Estimated by a model fitted to DFT

Crystal & Symmetry & System & Theory & Result \\
\hline
θ-Al2O3 & - & interstitial Re in charge state 0 & ML-estimated r2SCAN & energy barrier for diffusion (excluding formation) 0.69 eV \\
Si & - & diffusing Cr interstitials in charge state -1, diamond-cubic & surrogate r2SCAN & migration barrier 0.78 eV \\
MoS2 & - & Al_i, q = +3, bulk 2H & ML-predicted r2SCAN & energy barrier for diffusion (excluding formation) 1.19 eV \\
HfO2 & - & Co interstitial carrying total charge +1, monoclinic & estimated r2SCAN & energy barrier for diffusion (excluding formation) 2.97 eV \\
GaN & P63mc & P on interstitial sites, q = +1, wurtzite & surrogate r2SCAN & kinetic barrier to long-range diffusion 1.18 eV \\
SnO & - & interstitial Si atom in the -2 charge state, tetragonal & ML-HSE06 & diffusion barrier 0.85 eV \\
W & - & substitutional Ge on the W sublattice diffusing with a W vacancy, bcc & ML-r2SCAN & migration energy 2.17 eV \\
CaF2 & - & +3 state of Ga on interstitial sites, fluorite-type & surrogate r2SCAN & hopping barrier for long-range diffusion 1.9 eV \\
zircon, ZrSiO4 & - & O-site Br with an adjacent O vacancy in the +3 charge state & surrogate HSE06 & diffusion barrier 2.98 eV \\
GaSb & - & 0 state of diffusing P interstitials, zinc-blende & ML-r2SCAN & energy barrier for diffusion (excluding formation) 0.5 eV \\
WC-type TaN & - & K_N + V_N complex & ML-estimated r2SCAN & migration barrier 4.29 eV \\
rutile SnO2 & - & diffusing Re interstitials in charge state +3 & surrogate r2SCAN & diffusion barrier 1.42 eV \\
Ge & - & Ga in interstitial configuration carrying total charge +3, diamond-cubic & estimated r2SCAN & migration enthalpy 0.75 eV \\
GeO2 & - & interstitial Fe with charge +3, rutile & ML-r2SCAN & migration barrier 0.84 eV \\
Cu2O & - & interstitial Zr atom with charge +1, cuprite & ML-HSE06 & migration barrier 0.6 eV \\
ZrN & - & B_Zr bound to a nearest-neighbour Zr vacancy, rock-salt & ML-r2SCAN & migration enthalpy 2.86 eV \\
Al & Fm-3m & lithium migration by the vacancy mechanism, fcc, on Al's site, paired with a vacancy of Al & ML-predicted r2SCAN & long-range migration barrier 0.93 eV \\
Nb & - & Pt_Nb–V_Nb complex, bcc & ML-predicted r2SCAN & activation energy for migration 1.4 eV \\
In0.5Ga0.5As, with In and Ga in alternate (001) planes (the real alloy is mostly random) & - & interstitial Mn in the +1 charge state & estimated r2SCAN & migration barrier 0.35 eV \\
fcc Rh & - & Cr_Rh with a neighbouring V_Rh & ML-predicted r2SCAN & kinetic barrier to long-range diffusion 1.68 eV \\
SiC & - & Nb_Si-V_Si pair with charge -2, 3C & ML-predicted HSE06 & energy barrier for diffusion (excluding formation) 3.91 eV \\
bulk 2H-WS2 & - & interstitial La in the +3 charge state & surrogate HSE06 & migration barrier 1.45 eV \\
AlAs & F-43m & mobile interstitial Ge [+2], zinc-blende & surrogate r2SCAN & migration barrier 1.43 eV \\
CdTe & F-43m & migration of interstitial N, zinc-blende, charge +1 & ML-estimated HSE06 & long-range migration barrier 1.01 eV \\
rhombohedral LaAlO3 & - & In_i(+3) & ML-r2SCAN & migration energy 1.29 eV \\
ZrO2 & - & interstitial Co atom, q = 0, monoclinic & ML-predicted HSE06 & migration barrier 2.03 eV \\
Co & P63/mmc & Li_Co–V_Co complex, hcp & surrogate r2SCAN & energy barrier for diffusion (excluding formation) 0.82 eV \\
BeO & P63mc & bromine migration by the interstitial mechanism, wurtzite, charge -1 & ML-estimated r2SCAN & energy barrier for diffusion (excluding formation) 0.96 eV \\
ZnTe & F-43m & Br migration by the interstitial mechanism, zinc-blende, charge -1 & surrogate r2SCAN & activation energy for migration 0.94 eV \\
GaAs & F-43m & migration of interstitial nickel, zinc-blende, charge +2 & ML-predicted r2SCAN & migration energy 0.66 eV \\
BN & F-43m & Pd migration by the interstitial mechanism, zinc-blende, charge +2 & estimated HSE06 & kinetic barrier to long-range diffusion 2.06 eV \\
AlN & - & Fe atom at an interstitial site carrying total charge +3, wurtzite & estimated HSE06 & migration barrier 2.12 eV \\